Approximate values: calculated results with some random noise added.

Based on approximate r2SCAN+rVV10, the work of separation for MgS (100) [Fm-3m] with a Zr₂InN (0001) [P6₃/mmc] overlayer (remark: this method failed a lab check: work of separation) is estimated at 1.49 J/m².
Approximate r2SCAN+rVV10 | InP (110) [F-43m] with a CoSi (110) [P2₁3] overlayer (remark: this method failed a lab check: work of separation) | work of separation | 2.1 J/m²
The approximate r2SCAN+rVV10 value of the work of separation for P63/mmc WSe2(0001) on P-3m1 ZrSe2(0001) is about 0.05 J/m².
The table lists the approximate r2SCAN+rVV10 work of separation for PtCoO₂ (0001) [R-3m] with a Ni₂Si (001) [Pnma] overlayer as 5.8 J/m².
For Ag₂BaSnSe₄ (010) [I222] with a GaSb (111)A [F-43m] overlayer, we find the approximate r2SCAN+rVV10 work of separation to be about 0.51 J/m².
Checked the approximate r2SCAN+rVV10 work of separation for ZnSb (001) [Pbca] with a Sb₂Te₃ (0001) [R-3m] overlayer and got 0.6 J/m².
The table lists the approximate r2SCAN+rVV10 work of separation for WSe₂ (0001) [P6₃/mmc] with a Bi₂Te₃ (0001) [R-3m] overlayer as about 0.27 J/m².
Entry for KSmS₂ (10-11) [R-3m] with a Bi (0001) [R-3m] overlayer (remark: this method failed a lab check: work of separation): approximate r2SCAN+rVV10 work of separation = about 0.3 J/m².
For a system consisting of the Ti (0001)/Li₂SiO₃ (100) (lithium metasilicate type) interface (remark: this method failed its lab check), the approximate r2SCAN+rVV10 work of separation is about 0.8 J/m².
What does approximate r2SCAN+rVV10 give for the work of separation of BaCu₂S₂ (001) [Pnma] with an YZn (110) [Pm-3m] overlayer (remark: this method failed a lab check: work of separation)? 2.20 J/m².
The work of separation obtained with approximate r2SCAN+rVV10 for BaTiO₃ (100) [P4mm] with a Ba₂ZrO₄ (001) [I4/mmm] overlayer is about 3.2 J/m².
Turning to HoS (100) [Fm-3m] with a TiW (100) [Fd-3m] [bcc (100)] overlayer, the approximate r2SCAN+rVV10 work of separation amounts to 2.8 J/m².
